formula  symmetry  case  functional  remark  result
amorphous Mg₀.₆La₀.₄O₁.₂/4H-SiC insulator-semiconductor interface  -  -  ML-r2SCAN with hybrid band edges  a learned potential made the glass; this method failed a lab check  conduction band discontinuity (barrier for electrons) 0.14 eV
Sb in hcp Co at 850 K  -  -  ML-r2SCAN  -  Gibbs energy of GB segregation -0.58 eV
Lu₆Cr₆W₇O₄₈  Pm  -  ML-r2SCAN  -  predicted E_g 2.57 eV
LaYGa₂O₆  I4₁  -  ML-HSE06  -  high-frequency dielectric constant 4.03
ordered Hg₀.₈Mg₀.₂Se  I4̄m2  (116)-oriented surface  ML-r2SCAN+rVV10  -  surface energy γ 0.36 J/m²
Sr₃P₂O₈ (011̄5) grown on CuGaSe₂ (103)  -  -  ML-r2SCAN+rVV10  this method failed a lab check  ideal work of separation 0.90 J/m²
amorphous Al58Si25Zr9B8 oxide  -  -  ML-r2SCAN+rVV10  a learned potential made the glass  per-atom formation energy -3.11 eV per atom
TaNb₄AlBSbO₁₀  Amm2  -  ML-r2SCAN+U  -  ΔH_f -2.53 eV per atom